Output of a DFT surrogate for real and hypothetical materials (not first-principles results).

Compound & Symmetry & Theory & Result \\
\hline
C$_{13}$H$_{18}$O$_2$ & P$\bar{1}$ & ML-HSE06 & electronic permittivity 2.61 \\
Ba$_3$V$_2$O$_8$ (barium orthovanadate) & P1 & ML-r2SCAN & electronic permittivity by r2SCAN 3.57 \\
Cr$_2$Mn$_6$O$_{25}$Pr$_3$V$_2$ & P$\bar{1}$ & ML-r2SCAN & electronic permittivity by r2SCAN 6.89 \\
C$_8$H$_{20}$N$_6$S$_2$ & Cc & ML-HSE06 & electronic permittivity 2.69 \\
Na$_4$O$_4$Rh & P$\bar{1}$ & ML-HSE06 & electronic permittivity 3.41 \\
Cs$_2$F$_6$KRh & Fm$\bar{3}$m & ML-HSE06 & electronic permittivity 2.30 \\
B$_2$Ca$_2$F$_{16}$Li$_2$PaU & I$\bar{4}$ & ML-HSE06 & electronic permittivity 2.33 \\
As$_2$Fr$_2$Zr & Ibam & ML-r2SCAN & electronic permittivity 6.46 \\
AlGa$_3$N$_4$ & Cm & ML-r2SCAN & electronic permittivity by r2SCAN 5.05 \\
YNbO$_4$ (yttrium niobate) & C2/c & ML-r2SCAN & electronic permittivity 4.52 \\
AgGe$_4$Li$_{12}$O$_{16}$Rb$_3$ & I4/m & ML-r2SCAN & electronic permittivity by r2SCAN 2.97 \\
OS$_2$Sr$_3$ & P$\bar{3}$m1 & ML-r2SCAN and r2SCAN+rVV10 & electronic permittivity 4.11 \\
MgSn(YO3)2 & P-42m & ML-r2SCAN & electronic permittivity 3.85 \\
CsK$_2$Nb$_3$O$_9$ & P4mm & ML-r2SCAN & electronic permittivity 4.54 \\
I$_6$S$_2$Sn$_5$ & C2/m & ML-HSE06 & electronic permittivity 7.78 \\
LiO$_4$RbW & P2$_1$/c & ML-HSE06 & electronic permittivity 2.46 \\
Gd$_3$O$_{10}$PaW & P3$_1$21 & ML-HSE06 & electronic permittivity 4.41 \\
O$_8$Pb$_2$TeTi & P2$_1$/c & ML-HSE06 & electronic permittivity 4.95 \\
FeGaMgO$_4$ & Imma & ML-r2SCAN+U and HSE06 & electronic permittivity 3.87 \\
Al$_4$Mo$_2$O$_9$ & C2/m & ML-HSE06 & electronic permittivity 3.74 \\
SrCa2HfCd2F14 & C2/m & ML-HSE06 & electronic permittivity 2.25 \\
B$_4$LaO$_{12}$Tl$_3$ & R32 & ML-HSE06 & electronic permittivity 3.77 \\
AcCaO$_6$ScZr & C2/m & ML-LDA & electronic permittivity 4.47 \\
Y5Mn2Tl5Cd3Te15 & Cmcm & ML-r2SCAN & electronic permittivity 9.5 \\